Surrogate-model predictions

| Formula | Theory | Remark | Work of separation [J/m²] |
|---|---|---|---|
| P-31m SrSb2O6(11-20)/Pnma Sr2Ge(100) | surrogate r2SCAN+rVV10 | - | 2.3 |
| Fm-3m RbI(100)/F-43m BN(100) | surrogate r2SCAN+rVV10 | - | 0.33 |
| Fm-3m KI(110) on F-43m BeTe(110) | surrogate r2SCAN+rVV10 | - | 0.19 |
| P21/m TaS3(10-2)/P63/mmc Ti(10-11) | surrogate r2SCAN+rVV10 | - | 3.47 |
| P6/mmm ZrB2(10-11)/C2/m CuNbO3(021) | surrogate r2SCAN+rVV10 | this method failed a lab check: work of separation | 2.33 |
| Im-3m V(100)/Pm-3m CsHgF3(100) | surrogate r2SCAN+rVV10 | this method failed a lab check: work of separation | 4.29 |
| Pm-3n Mo3Si(100)/Fm-3m Ir(100) | surrogate r2SCAN+rVV10 | - | 5.41 |
| Pm-3m VIr3(111)/P63/mmc La(0001) | surrogate r2SCAN+rVV10 | - | 3.79 |